Machine-learning estimates, not calculations

Formula & Symmetry & Case & Method & Remark & Result \\
\hline
monoclinic HfO2 & P21/c & La_Hf substitutional defect and Ba substituting for Hf side by side & estimated HSE06 & shallow levels aren't counted & position of the 0/-1 level above the VBM 0.93 eV \\
4H-SiC & - & nearest-neighbour configuration of Al occupying one Si site and one Cl atom in place of a host C atom & ML-HSE06 & - & energy released by the reaction Al_Si(-1) + Cl_C(+2) → Al_Si–Cl_C(+1) 1.66 eV \\
rock-salt MgO & - & nearest-neighbor pair of a N_O substitution and lithium substituting for magnesium & surrogate HSE06 & shallow levels aren't counted & E(0/-1) − E_VBM 1.74 eV \\
Al2O3 & - & Nb atom at an interstitial site carrying total charge +5, θ-phase & ML-estimated r2SCAN & - & migration barrier 2.13 eV \\
hexagonal GaN & - & complex of the N interstitial and As substituting for Ga at nearest-neighbour separation & surrogate HSE06 & - & neutral-state association energy 1.85 eV \\
wurtzite AlN & - & extra, interstitial N atom beside C substituting for N & surrogate HSE06 & - & defect-pair binding energy for C_N(-1) + N_i(-3) → C_N–N_i(-4) -1.2 eV \\
zinc-blende AlAs & F-43m & missing As atom beside Zn at an Al site & ML-estimated HSE06 & shallow levels aren't counted & transition level above valence band (+2/0) 0.6 eV \\
SiGe, ordered as zinc blende (the real alloy is random) & - & substitutional N on the Si site directly beside the C_Si substitutional defect & ML-estimated HSE06 & shallow levels aren't counted & distance of the +1/0 level below the conduction band 0.83 eV \\